These calculated values have been blurred a little, so none is exact

| Compound | Symmetry | System | Functional | Remark | Result |
|---|---|---|---|---|---|
| ferroelectric orthorhombic HfO2 | - | Ta replacing a Hf atom next to an extra, interstitial H atom | approximate HSE06 | - | 0/-1 ionization level above the VBM 4.87 eV |
| InGaZnO4 | P2/m | missing In atom beside a Si atom occupying a Ga site, an ordered alloy | approximate HSE06 | Si_Ga–v_In(+1) can rearrange into a lower defect; the host may rearrange around Si_Ga–v_In(+1); Si_Ga–v_In can rearrange into a lower defect | +1/-1 level, VBM-referenced 1.31 eV |
| c-BN | - | vacancy on the B sublattice immediately neighbouring a vacancy on the N sublattice | approximate HSE06 | - | transition level above valence band (+1/0) 1.97 eV |
| alpha-quartz SiO2 | P3221 | complex of interstitial O and interstitial O | approximate HSE06 | - | (-1/-2) level measured from the valence band maximum 4.91 eV |
| bixbyite Y2O3 | - | Hf_Y-Zr_Y complex | approximate HSE06 | - | energy of the 0/-1 transition above the valence band top 5.39 eV |
| corundum (Al2O3) | - | V_Al vacancy next to an extra, interstitial H atom | approximate HSE06 | - | transition level above valence band (0/-1) 1.25 eV |
| 4H-SiC | - | Mg_Si substitution beside gallium replacing a silicon atom | approximate HSE06 | - | energy of the -2/-3 transition above the valence band top 1.98 eV |
| 2H-MoS2 | P63/mmc | first-neighbour pair formed by one O atom in place of a host S atom and a single Re atom replacing Mo | approximate HSE06 | - | energy of the +1/0 transition above the valence band top 0.92 eV |
| 2H-WS2 | P63/mmc | vacancy left by a missing S atom next to the S vacancy | approximate HSE06 | - | 0/-1 thermodynamic level (from VBM) 0.84 eV |
| monoclinic ZrO2 | P21/c | single Si atom replacing Zr as a nearest neighbour of the O monovacancy | approximate HSE06 | - | thermodynamic charge transition level (0/-1) from the valence band 4.62 eV |
| hexagonal La2O3 | P-3m1 | Ge at a La site beside Al at a La site | approximate HSE06 | - | ε(-1/-3) referenced to the valence band edge 4.62 eV |
| β-Ga2O3 | - | Fe_Ga-N_O pair | approximate HSE06 | the host may rearrange around Fe_Ga–N_O(+5); Fe_Ga–N_O(+5) may not be converged; the host may rearrange around Fe_Ga–N_O(+4); Fe_Ga–N_O(+4) may not be converged | transition level above valence band (+5/+4) 0.72 eV |
| zinc-blende GaP | - | nitrogen atom occupying a phosphorus site paired with a N_P substitution | approximate HSE06 | at or just beyond a band edge in HSE06 | position of the -1/-2 level above the VBM 2.2 eV |
| 2H-AlN | - | Si substituting for Al paired with a vacant N site | approximate HSE06 | - | +2/+1 ionization level above the VBM 3.13 eV |
| bixbyite In2O3 | - | Si_In substitutional defect and a single Mo atom replacing In side by side | approximate HSE06 | - | thermodynamic charge transition level (+4/+3) from the valence band 1.1 eV |
| 2H-WSe2 | P63/mmc | O on Se's site next to a vacancy of Se | approximate HSE06 | - | transition level for 0/-1 relative to the VBM 1.72 eV |
| zinc-blende AlAs | - | O on the As sublattice as a nearest neighbour of an empty As lattice site | approximate HSE06 | the host may rearrange around O_As–v_As(+2); the host may rearrange around O_As–v_As(+1); O_As–v_As can rearrange into a lower defect | transition level for +2/+1 relative to the VBM 0.63 eV |
| c-Si | - | In_Si-Sn_Si complex | approximate HSE06 | at or just beyond a band edge in HSE06 | transition level for +1/0 relative to the VBM -0.02 eV |